All values below are estimates from a machine-learned model of what the named method would give, not calculations or measurements. Some random noise has been added.

Q: What is the surrogate HSE06 defect-pair binding energy (all species neutral, positive for attraction) for substitutional Ru on the Si site with a single Al interstitial as its nearest neighbour in SiGe, ordered as zinc blende (the real alloy is random)? A: 2.15 eV.
[surrogate HSE06] The binding energy (neutral pair relative to its separate neutral parts, positive if bound) for substitutional Au on the Ge site next to substitutional Cl on the Ge site in germanium is about 1.6 eV.
Here the neutral-state binding energy for a defect pair in silicon with one Zr atom in an interstitial position next to Na on a host lattice site is given by surrogate HSE06 as about 2.8 eV.
In this work, the trapping energy (energy released when the neutral cluster binds one more neutral interstitial) for Si containing the Ag interstitial attached to the vacancy-dopant cluster BiV at the surrogate HSE06 level is 3.9 eV.
For a single P4V defect in Ge with one Ni atom in an interstitial position attached (remark: all defects neutral), surrogate HSE06 gives the binding energy of the added interstitial as 3.4 eV.
System: germanium containing Hf at an interstitial site attached to a dopant-vacancy complex of composition Zn4V; functional: surrogate HSE06; trap binding energy (last interstitial only, all species neutral, positive if trapped): 2.7 eV.
Method: surrogate HSE06; property: neutral complex binding energy; structure: SiGe, ordered as zinc blende (the real alloy is random) containing substitutional Co on the Ge site and the H interstitial as nearest neighbours; value: 2.17 eV.
The total binding energy (neutral cluster relative to all its separate neutral parts, positive if bound) that surrogate HSE06 assigns to a monovacancy with two Ga and one Se substituted in its first shell in Si is 5.5 eV.
System: the dopant-decorated vacancy S4V in silicon after capturing an extra C atom between lattice sites; functional: surrogate HSE06; trap binding energy (last interstitial only, all species neutral, positive if trapped): about 0.7 eV.
According to surrogate HSE06, the interstitial trapping energy for a vacancy whose nearest neighbours include four Zn in Si after capturing one Ag atom in an interstitial position (remark: all defects neutral) equals 3.2 eV.
Using surrogate HSE06, we find that the binding energy of the added interstitial for Pt at an interstitial site attached to the vacancy-centred Sn3V cluster in silicon (remark: all defects neutral) is 2.80 eV.
